According to ML-DFT-r2SCAN, Sc3CoSn3 (C2/m) (remark: probably metallic, and in good metals electrons carry most of the heat) has an amorphous limit of the lattice thermal conductivity of 0.72 W/m-K.
At the ML-DFT-r2SCAN level, Nb6MoRu (Pmma) shows a bulk modulus −V(∂P/∂V) of 209 GPa.
At the ML-DFT-r2SCAN level, CaZrIr intermetallic (P4/nmm) shows a lowest free-carrier plasma energy of 2.4 eV.
At the ML-r2SCAN+rVV10 shifted to the HSE06 gap level, Sr8P3NBr4 (C222) shows a real part of the refractive index for E ∥ c at 589 nm of 2.5.
According to ML-r2SCAN+U, NiMnO3 (R3c) has an electron effective mass in the ab plane of 1.9 m0.
At the ML-DFT-r2SCAN level, ZnAlB (zinc aluminum boride) (P3m1) shows an interband ε2 at 0.75 eV of 68.
According to ML-DFT-r2SCAN, Cs2LiAlH6 (cesium lithium aluminum hydride) (R-3m) has an E_coh of 2.4 eV per atom.
At the ML-DFT-r2SCAN level, Sc4Pt intermetallic (C2/m) (remark: probably metallic, and in good metals electrons carry most of the heat) shows an amorphous limit of the lattice thermal conductivity of 0.67 W/m-K.